ML-r2SCAN meta-GGA predicts that Pd2AgMo9 intermetallic (space group P4/mmm) has a Poisson ratio of 0.328.
ML-r2SCAN meta-GGA predicts that ScCuAu4 intermetallic (space group P4/mmm) has a Poisson ratio of 0.400.
ML-r2SCAN meta-GGA gives Zn5InGeTePd3 (space group Cmcm) a Poisson ratio of 0.377.
ML-r2SCAN meta-GGA gives Ru6MoV4Ta4Zr (space group I4/mcm) a Poisson ratio of 0.311.
ML-r2SCAN meta-GGA gives Rb4K8P3H3O15 (space group Pnma) a Poisson ratio of 0.273.
ML-r2SCAN meta-GGA gives SrMg12 intermetallic (space group Cmcm) a Poisson ratio of 0.222.
ML-r2SCAN meta-GGA predicts that the scandium ruthenium germanide Sc2Ru3Ge (space group R-3m) has a Poisson ratio of 0.358.
ML-r2SCAN meta-GGA gives the strontium indium ruthenium oxide Sr6In2RuO12 (space group C2/m) a Poisson ratio of 0.292.